# Output of a DFT surrogate for materials that may not exist

BaHCl(001) [P4/nmm]/LiZnP(110) [F-43m] stack | ML-r2SCAN+rVV10 with HSE06 band edges | valence band offset Ev(BaHCl) − Ev(LiZnP): -2.35 eV
tetragonal intermetallic Ag2PtIn in P4/mmm, (0 0 1) face | ML-r2SCAN+rVV10 | workfunction: 4.12 eV
rhombohedral strontium lutetium oxide (Sr3Lu4O9) in R-3 | ML-r2SCAN+rVV10 | electron effective mass: 0.46 m_0
tetragonal intermetallic Mn2Mg5 in P4/mbm, (1 0 0) face | an ML model of the study of adsorption in HSE06 (starting from r2SCAN's structures) | CH3 adsorption energy (HSE06): 0.42 eV